Surrogate-model predictions for possibly hypothetical materials (not simulated directly):

Compound	Symmetry	Functional	Frequency of the strongest IR mode [1/cm]
SrCaSi	Pnma	ML-DFT-r2SCAN	185